Machine-learning estimates, not calculations

## Fm-3m ThSe(100) on I4/mmm CsAuCl3(112)
surrogate r2SCAN+rVV10 results
remark: this method failed a lab check: work of separation
work of separation per unit area: 1.64 J m⁻²

## β′-TaRu(110)/hexagonal AgCoO2(0001)
surrogate r2SCAN+rVV10 results
remark: this method failed a lab check: work of separation
work of separation per unit area: 2.73 J m⁻²

## cubic FeCo(110)/bcc Nb(111)
surrogate r2SCAN+rVV10 results
work of separation per unit area: 4.28 J m⁻²

## P4/mmm TiAlN2(001) [rock salt (100)] on P-3m1 HfTe2(0001)
surrogate r2SCAN+rVV10 results
work of separation per unit area: 1.16 J m⁻²

## fcc Au(100)/TiSi2(010) (Cmcm)
surrogate r2SCAN+rVV10 results
work of separation per unit area: 2.85 J m⁻²

## cubic BeSe(100)/orthorhombic Na3AgO2(001)
surrogate r2SCAN+rVV10 results
work of separation per unit area: 1.39 J m⁻²

## fluorite-type PrH2(110)/orthorhombic LaGaO3(100)
surrogate r2SCAN+rVV10 results
remark: this method failed a lab check: work of separation
work of separation per unit area: 1.73 J m⁻²

## orthorhombic YGe3(010)/cubic NaF(100)
surrogate r2SCAN+rVV10 results
remark: this method failed a lab check: work of separation
work of separation per unit area: 0.57 J m⁻²

## I-42m V3S(110) on Fd-3m LiGa(100)
surrogate r2SCAN+rVV10 results
work of separation per unit area: 2.16 J m⁻²

## cubic SrMg(100)/cubic Ge(100)
surrogate r2SCAN+rVV10 results
remark: this method failed a lab check: work of separation
work of separation per unit area: 2.79 J m⁻²

## hexagonal SrPd5(11-21)/tetragonal Sn(110)
surrogate r2SCAN+rVV10 results
work of separation per unit area: 2.75 J m⁻²

## cubic GaP(100)/trigonal SrSb2O6(10-12)
surrogate r2SCAN+rVV10 results
work of separation per unit area: 1.83 J m⁻²

## tetragonal TiSb2(101)/cubic Laves phase YPt2(100)
surrogate r2SCAN+rVV10 results
work of separation per unit area: 2.65 J m⁻²

## Pm-3m TbZn(100) on F-43m CuI(110)
surrogate r2SCAN+rVV10 results
remark: this method failed a lab check: work of separation
work of separation per unit area: 1.83 J m⁻²

## fcc Pd(110)/tetragonal CsAgO(110)
surrogate r2SCAN+rVV10 results
remark: this method failed a lab check: work of separation
work of separation per unit area: 1.08 J m⁻²

## C2/m Ni3Sn4(20-1) on Pmmn Cu3Al(100)
surrogate r2SCAN+rVV10 results
work of separation per unit area: 2.28 J m⁻²

## NaTl-type LiGa(100)/monoclinic TiO(201)
surrogate r2SCAN+rVV10 results
work of separation per unit area: 1.97 J m⁻²

## CrB-type TaB(010)/L21 Co2MnSn(100)
surrogate r2SCAN+rVV10 results
work of separation per unit area: 5.32 J m⁻²

## trigonal SrMg2As2(0001)/hexagonal Li3P(10-10)
surrogate r2SCAN+rVV10 results
work of separation per unit area: 1.21 J m⁻²

## P-31m Ta2N(0001) on Cmcm TlI(010)
surrogate r2SCAN+rVV10 results
remark: this method failed a lab check: work of separation
work of separation per unit area: 1.19 J m⁻²

## trigonal SrZn2P2(10-11)/rhombohedral BiI3(01-12)
surrogate r2SCAN+rVV10 results
work of separation per unit area: 0.39 J m⁻²

## orthorhombic perovskite SrRuO3(100)/L12 CuAu3(110)
surrogate r2SCAN+rVV10 results
work of separation per unit area: 1.77 J m⁻²

## Fm-3m NiSi2(110) on P21/c MoO2(010)
surrogate r2SCAN+rVV10 results
work of separation per unit area: 1.65 J m⁻²

## P-31m BaSb2O6(10-11) on P2/c InNbO4(110)
surrogate r2SCAN+rVV10 results
work of separation per unit area: 1.49 J m⁻²